Machine-learning estimates, not calculations

Calculations on Immm Ti3B4(001) on F-43m InSb(110) with ML-estimated r²SCAN+rVV10 (remark: this method failed a lab check: work of separation) yield an ideal work of separation (W$_{sep}$) of 1.9 J/m^2.
Calculations on Pm$\bar{3}$m SrMg(111) on I4/mmm In(101) with ML-estimated r²SCAN+rVV10 yield an ideal work of separation (W$_{sep}$) of 1.6 J/m^2.
With ML-estimated r²SCAN+rVV10, we obtain for Im$\bar{3}$m Nb(100) on P4$_{2}$/nmc Nb$_{4}$O$_{5}$(101) an ideal work of separation (W$_{sep}$) of 3.2 J/m^2.
Calculations on Pm$\bar{3}$m TbMg(111) on Fddd TiSi$_{2}$(001) with ML-estimated r²SCAN+rVV10 yield an ideal work of separation (W$_{sep}$) of 2.5 J/m^2.
With ML-estimated r²SCAN+rVV10, we obtain for I$\bar{4}$ ZnAl$_{2}$Se$_{4}$(100) on F$\bar{4}$3m AlP(100) an ideal work of separation (W$_{sep}$) of 1.2 J/m^2.
With ML-estimated r²SCAN+rVV10, we obtain for Immm V$_{3}$B$_{4}$(001) on P6$_{3}$/mmc V$_{2}$AlC(0001) an ideal work of separation (W$_{sep}$) of 5.2 J/m^2.
With ML-estimated r²SCAN+rVV10, we obtain for P4$_{2}$/mnm CoGa$_{3}$(001) on Im$\bar{3}$m Ir$_{3}$Ge$_{7}$(100) an ideal work of separation (W$_{sep}$) of 2.6 J/m^2.
Calculations on Cmcm ZrGe$_{2}$(010) on Pnma SrRuO$_{3}$(100) with ML-estimated r²SCAN+rVV10 yield an ideal work of separation (W$_{sep}$) of 3 J/m^2.